# Machine-learning estimates (not simulated directly)

crystal; symmetry; system; method; remark; result
PuPaCa2O8; Cmmm; at 300 K; ML-DFT (r2SCAN); -; phonon thermal conductivity of the isotopically pure crystal 7.1 W m-1 K-1
3C-SiC (100)/RhPb interface; -; -; ML-r2SCAN with HSE06 band edges; this method failed a lab check; Φ_Bn 0.76 eV
Nb3P4Os3; Pm; -; ML-r2SCAN+rVV10; -; predicted band gap 0.00 eV
AlInMgS4(100) slab; I-4; -; ML-DFT (r2SCAN); -; E_surf 0.64 J/m²
ZrS2 monolayer contacted by Ir (110); -; -; ML-r2SCAN+rVV10 with HSE06 band edges; this method failed a lab check; Φ_Bn 0.69 eV
amorphous Si40Ta27Ni24La9 oxide; -; -; ML-r2SCAN+rVV10; a learned potential made the glass; formation energy E_f -2.88 eV atom⁻¹
LuInAg2S4; Pmn2_1; -; ML-r2SCAN+rVV10; -; incompressibility 60 GPa
AlCoS4; Pc; -; ML-hybrid DFT (HSE06); -; ion-clamped dielectric constant 9.1
SiTeS; P2_1/c; H_i; an ML model of the study of a defect (r2SCAN+rVV10, against HSE06's band edges); further charges may be stable; defect formation enthalpy at mid-gap E_F under the growth conditions most favourable to the defect 1.70 eV
Mn5PSe8; P4_2nm; -; ML-DFT (r2SCAN); -; predicted band gap 0.00 eV
PuYO4(101) slab; P4/mmm; -; ML-DFT (r2SCAN); -; E_surf 0.91 J/m²
In0.1875Al0.125Ga0.6875As0.875Sb0.125/InxAl1−xP (x = 0.375) heterojunction, strained to GaP (001); -; -; ML-HSE06 + spin-orbit coupling; this method failed a lab check; VBO (first layer relative to the second layer) 1.15 eV